compound & theory & remark & interface separation energy [J/m^2] \\
\hline
Al3Sc(111) on Zr-ended CaZrO3(010) (orthorhombic perovskite structure) & ML-r²SCAN+rVV10 & this method failed a lab check & 1.32 \\
Cd(0001)/Ta-ended aluminium diboride-type TaB₂(0001) stack & ML-r²SCAN+rVV10 & this method failed a lab check & 2.90 \\
TiAl(101)/ilmenite-type MgTiO₃(10−14) stack & ML-r²SCAN+rVV10 & this method failed a lab check & 1.66 \\
Ag(111)/Mg-ended aluminium diboride-type MgB₂(0001) stack & ML-r²SCAN+rVV10 & this method failed a lab check & 2.23 \\
TiAl(101) on GaN(11−20) (wurtzite structure) & ML-r²SCAN+rVV10 & this method failed a lab check & 2.72 \\
Ru(0001)/X1 oxyorthosilicate-type La₂SiO₅(100) stack & ML-r²SCAN+rVV10 & this method failed a lab check & 1.17 \\
Ag(111)/GeO₂(110) (rutile type) stack & ML-r²SCAN+rVV10 & this method failed a lab check & 1.02 \\
W(110)/B-ended aluminium diboride-type VB₂(0001) stack & ML-r²SCAN+rVV10 & this method failed a lab check & 5.74 \\
Ir(111)/antifluorite-type Li₂O(111) stack & ML-r²SCAN+rVV10 & this method failed a lab check & 0.75 \\
Sn(100)/anti-CdI2-type Nb₂C(01−11) stack & ML-r²SCAN+rVV10 & this method failed a lab check & 2.36 \\
TiAl(101)/B-ended aluminium diboride-type ScB₂(11−21) stack & ML-r²SCAN+rVV10 & this method failed a lab check & 4.32 \\
Rh(001)/B-ended aluminium diboride-type TaB₂(0001) stack & ML-r²SCAN+rVV10 & this method failed a lab check & 5.01 \\
Au(001)/GeO₂(0001) (quartz type) stack & ML-r²SCAN+rVV10 & this method failed a lab check & 0.42 \\
AgMg(110) on YF3(001) (β-YF3 structure) & ML-r²SCAN+rVV10 & this method failed a lab check & 0.86 \\
Sb(0001)/rock salt-type LiCl(001) stack & ML-r²SCAN+rVV10 & this method failed a lab check & 0.20 \\
Pb(001)/rock salt-type NbN(001) stack & ML-r²SCAN+rVV10 & this method failed a lab check & 0.97 \\
TiN(001)/Zr-ended orthorhombic perovskite-type CaZrO₃(010) stack & ML-r²SCAN+rVV10 & this method failed a lab check & 2.11 \\
Rh(111)/MoSi-ended A15-type Mo₃Si(001) stack & ML-r²SCAN+rVV10 & this method failed a lab check & 4.83 \\
La(111)/Li-ended γ-LiAlO2-type LiAlO₂(101) stack & ML-r²SCAN+rVV10 & this method failed a lab check & 1.09 \\
Cu(001)/rock salt-type VN(001) stack & ML-r²SCAN+rVV10 & this method failed a lab check & 1.88 \\
Ga(010) on C(0001) (graphite structure) & ML-r²SCAN+rVV10 & this method failed a lab check & 0.33 \\
CuZn(110)/B-type pentoxide-type Nb₂O₅(111) stack & ML-r²SCAN+rVV10 & this method failed a lab check & 0.74 \\
K(110)/rutile-type SnO₂(101) stack & ML-r²SCAN+rVV10 & this method failed a lab check & 1.56 \\
Al(111)/orthorhombic perovskite-type CaTiO₃(001) stack & ML-r²SCAN+rVV10 & this method failed a lab check & 1.20 \\
TiAl(101)/Ti-ended 211 MAX-type Ti₂GaC(0001) stack & ML-r²SCAN+rVV10 & this method failed a lab check & 4.18 \\
Pt₃Sn(111)/SiC(110) (zinc blende type) stack & ML-r²SCAN+rVV10 & this method failed a lab check & 3.19 \\
Mg(0001)/SiO₂(110) (rutile type) stack & ML-r²SCAN+rVV10 & this method failed a lab check & 1.05 \\
Mg(0001)/MnP-type IrSi(011) stack & ML-r²SCAN+rVV10 & this method failed a lab check & 2.40 \\
Pd(111)/C-ended tungsten carbide-type MoC(0001) stack & ML-r²SCAN+rVV10 & this method failed a lab check & 4.94 \\
Ag(111)/SrO-ended cubic perovskite-type SrTiO₃(001) stack & ML-r²SCAN+rVV10 & this method failed a lab check & 0.67 \\
K(110)/spinel-type ZnAl₂O₄(001) stack & ML-r²SCAN+rVV10 & this method failed a lab check & 0.51 \\
Sc(0001)/rock salt-type KBr(001) stack & ML-r²SCAN+rVV10 & this method failed a lab check & 0.43 \\